Hf2Zr3Sb2SeN [Cm] by ML-r2SCAN+rVV10 -> CIE L* 76
Co1 Ni2 Sc1 W1 [P4/mmm] by ML-r²SCAN -> CIE L* 79
Ag2 Ga5 [C2/m] by ML-r²SCAN -> CIE L* 91
Pd1 Rh1 Zr2 [Pmc21] by ML-r²SCAN -> CIE L* 76
C4 Sc3 Zn1 [Immm] by ML-r²SCAN -> CIE L* 70
As1 C6 Hg1 [P3] by ML-r²SCAN -> CIE L* 59
P3 Se2 [Immm] by ML-r2SCAN+rVV10 -> CIE L* 70
Ag4 Ba3 Fe3 Mg3 Si4 [I-43m] by ML-r²SCAN -> CIE L* 75
As9 P2 Si9 Ta6 Y8 [Fmm2] by ML-r²SCAN -> CIE L* 73
Ag2 Pt7 Se4 [P-1] by ML-r2SCAN+rVV10 -> CIE L* 78
Ag5 Cr1 [R-3c] by ML-r²SCAN -> CIE L* 88
Au1 Pt1 Sr1 [Pnma] by ML-r²SCAN -> CIE L* 73
Al1 Ge4 Pt3 Sr2 [P-4m2] by ML-r²SCAN -> CIE L* 75
B8 Ge4 Ta5 Zr15 [P-3m1] by ML-r²SCAN -> CIE L* 75
Ba1 Ga1 Si1 [P213] by ML-r²SCAN -> CIE L* 72
Ge1 La1 Se1 Sn1 [Pmmm] by ML-r²SCAN -> CIE L* 78
YTa4Si3 [Pc] by ML-r²SCAN -> CIE L* 76
B2 Os2 Tm1 [I4/mmm] by ML-r²SCAN -> CIE L* 71
Cl1 Cs2 Hg1 [Cmcm] by ML-r2SCAN+rVV10 -> CIE L* 41
Bi1 F2 Pd8 [Cm] by ML-r²SCAN -> CIE L* 79
Ir1 Mo1 Pt1 V1 [Pmmm] by ML-r²SCAN -> CIE L* 84
Ge1 Mo2 V3 [P63/mmc] by ML-r²SCAN -> CIE L* 81
Cu3Zn2Al [Cmmm] by ML-r²SCAN -> CIE L* 77
Al1 Pb1 Ti4 [I422] by ML-r²SCAN -> CIE L* 77
V11CrB8 [P2/m] by ML-r²SCAN -> CIE L* 78
Cu1 La6 Zn5 [Cm] by ML-r²SCAN -> CIE L* 84
Bi1 Ca6 In1 [P4/mmm] by ML-r²SCAN -> CIE L* 76
As1 Eu3 Pt3 Te2 [P213] by ML-r²SCAN -> CIE L* 70
Ir1 Nb1 [Cmcm] by ML-r²SCAN -> CIE L* 80
ScMg3Rh3 [Cmmm] by ML-r²SCAN -> CIE L* 78
Al1 Ni1 V1 [I4mm] by ML-r²SCAN -> CIE L* 77
Pd3 Ru9 Ti16 Y2 [P4/mmm] by ML-r²SCAN -> CIE L* 78